Estimates for ideal, clean interfaces

Pm-3m ZrIr₃ (100) deposited on I4/mmm VNi₃ (001); estimated r2SCAN+rVV10; separation work 6.21 J m-2
P6₃/mcm Ti₅Si₃ (10-10) deposited on I4₁/a BaWO₄ (101); estimated r2SCAN+rVV10 (remark: this method failed a lab check: work of separation); separation work 1.06 J m-2
P-3m1 SiTe2(10-10) on Fd-3m Si(111); estimated r2SCAN+rVV10 (remark: this method failed a lab check: work of separation); separation work 1.77 J m-2
Pm-3m VIr₃ (110) deposited on Fm-3m Ag (100); estimated r2SCAN+rVV10; separation work 3.18 J m-2